{"formula": "monolayer InSe on TiN(110)", "xc": "ML-r2SCAN+rVV10 with HSE06 band edges", "remark": "this method failed a lab check", "Ec − EF at the interface [eV]": 0.64}
{"formula": "LaS on InP(110)", "xc": "ML-DFT-r2SCAN", "areal energy density of the interface [J/m^2]": 0.42}
{"formula": "rhombohedral LiNi₃SbO₆", "sg": "#167", "xc": "ML-DFT-HSE06", "high-frequency dielectric constant": 4.07}
{"formula": "CoZnB", "sg": "C2/m", "case": "(10-1) surface", "xc": "ML-DFT-r2SCAN", "E_surf [J/m^2]": 1.64}
{"formula": "TbCuS2", "sg": "P21/c", "case": "at 300 K", "xc": "ML-DFT-r2SCAN", "lattice thermal conductivity κl in the absence of isotopic disorder [W m-1 K-1]": 1.85}
{"formula": "amorphous Si58La33Sc9 oxide", "xc": "ML-DFT-r2SCAN", "remark": "a learned potential made the glass", "estimated electronic band gap taking tail states into account [eV]": 4.53}
{"formula": "Sr2Zn2As3", "sg": "C2/m", "case": "O on As's site", "xc": "ML-DFT-HSE06", "remark": "further charges may be stable", "transition level ε(0/−) measured from the VBM [eV]": 0.30}
{"formula": "CdCl₂(0001) on top of InP(110)", "xc": "ML-r2SCAN+rVV10 with HSE06 band edges", "valence band offset Ev(film) − Ev(substrate) [eV]": -3.40}
{"formula": "P63/mmc TiSe(10-10) on P4/nmm SrHCl(001)", "xc": "ML-r2SCAN+rVV10", "remark": "this method failed a lab check", "interfacial work of separation [J/m^2]": 0.28}
{"formula": "(112) orthorhombic Y₆Pt₅Cu surface", "sg": "#65", "xc": "ML-DFT-r2SCAN", "E_surf [J/m^2]": 1.15}
{"formula": "tetragonal K₃NaGe₃Se₈", "sg": "#125", "case": "neutral Se vacancy, Se-rich", "xc": "ML-r2SCAN+rVV10", "E_form [eV]": 1.33}
{"formula": "BaSrCe2O6", "sg": "Pmc21", "xc": "ML-DFT-HSE06", "estimated electronic band gap [eV]": 4.24}
{"formula": "film of Ni₂Ga₃ on ZnS(001)", "xc": "ML-DFT-r2SCAN", "areal energy density of the interface [J/m^2]": 1.16}
{"formula": "(001) monoclinic ordered Zr₀.₅Ti₀.₅RhSb surface", "sg": "#6", "xc": "ML-r2SCAN+rVV10", "E_surf [J/m^2]": 1.97}
{"formula": "trigonal Hf₆Al₄Ga₂N₃", "sg": "#156", "xc": "ML-DFT-r2SCAN", "enthalpy of formation [eV per atom]": -0.99}
{"formula": "Mg8Mn4O11", "sg": "P1", "xc": "ML-r2SCAN+U", "effective mass of electrons [m_e]": 0.65}
{"formula": "(110) cubic tin carbide surface", "sg": "#216", "xc": "ML-RPBE", "ΔE_CO* (RPBE) [eV]": -1.28}
{"formula": "trigonal barium cobalt tantalate", "sg": "#164", "case": "at 300 K", "xc": "ML-r2SCAN+U", "lattice thermal conductivity κl in the absence of isotopic disorder [W m-1 K-1]": 5.5}
{"formula": "junction between In₀.₇₅Ga₀.₂₅As and In₀.₈₇₅Ga₀.₁₂₅As₀.₄₃₇₅P₀.₅₆₂₅, pseudomorphic on InP(001)", "xc": "ML-HSE06 with spin–orbit coupling", "remark": "this method failed a lab check", "conduction band offset Ec(second layer) − Ec(first layer) [eV]": 0.23}
{"formula": "Ir18Al11B8", "sg": "P4/mbm", "xc": "ML-DFT-r2SCAN", "plasma energy [eV]": 2.84}
{"formula": "orthorhombic Ba₆SiAg₉Ge₂", "sg": "#25", "xc": "ML-DFT-r2SCAN", "enthalpy of formation [eV per atom]": -0.33}
{"formula": "CsInNpCl6", "sg": "P312", "xc": "ML-r2SCAN+rVV10", "effective mass of electrons [m_e]": 33}
{"formula": "tetragonal Y₂SbTeF", "sg": "#119", "xc": "ML-DFT-r2SCAN", "effective mass of electrons [m_e]": 0.36}
{"formula": "melt-quenched amorphous Ge-Al-Ta (31 at.% Al and 12 at.% Ta, balance Ge)", "xc": "ML-DFT-r2SCAN", "remark": "a learned potential made the glass; the modulus is about 15% above a fully relaxed glass's", "E [GPa]": 95}
{"formula": "LiAg3Ta4O12", "sg": "Pm", "xc": "ML-DFT-HSE06", "estimated electronic band gap [eV]": 3.49}
{"formula": "monoclinic Sr₂Rh₂Zn₃", "sg": "#12", "xc": "ML-DFT-r2SCAN", "enthalpy of formation [eV per atom]": -0.41}
{"formula": "amorphous Sc0.5Ti0.5O1.27N0.32 on monolayer MoTe2", "xc": "ML-r2SCAN with hybrid band edges", "remark": "a learned potential made the glass; this method failed a lab check", "ΔEc (barrier for electrons) [eV]": 0.73}
{"formula": "NbC(100)–1L MoSi₂N₄ interface", "xc": "ML-r2SCAN+rVV10", "energy per unit area to separate the interface into unrelaxed slabs [J/m^2]": 0.46}
{"formula": "InVI2F", "sg": "P4/mmm", "xc": "ML-r2SCAN+U", "hole effective mass mp* [m_e]": 4.1}
{"formula": "a-Fe-Ni-B (38 at.% Ni and 13 at.% B, balance Fe)", "xc": "ML-DFT-r2SCAN", "remark": "a learned potential made the glass", "density [g/cm3]": 7.94}
{"formula": "SrMg3TiN4", "sg": "I41/a", "xc": "ML-DFT-r2SCAN", "estimated electronic band gap [eV]": 2.96}
{"formula": "R-3m Ba3As2O8(01-12) on R-3m NaTmS2(10-14)", "xc": "ML-r2SCAN+rVV10 with HSE06 band edges", "remark": "4f levels left out", "valence band offset Ev(film) − Ev(substrate) [eV]": -2.54}